A fitted model's guesses for known or invented materials:

Pd3S8 (R-3) by ML-r2SCAN → modulus of elasticity in shear 27.3 GPa
junction between β-Al0.75In0.5Ga0.75O3 and β-Al0.25In0.5Ga1.25O3 (substrate: β-Ga2O3(010)) by an ML model of a dielectric-dependent hybrid + spin-orbit coupling (remark: this method failed a lab check) → conduction band lineup (β-Al0.25In0.5Ga1.25O3 measured from β-Al0.75In0.5Ga0.75O3) -0.27 eV
Rh2P/CdZnTe2(001) interface by ML-r2SCAN → interfacial energy 1.06 J/m2
NaAlW2Si3N8 (Pm), temperature: 300 by ML-r2SCAN → mean κ_lat at 300 K with no phonon–isotope scattering (r2SCAN phonon BTE) 99 W/mK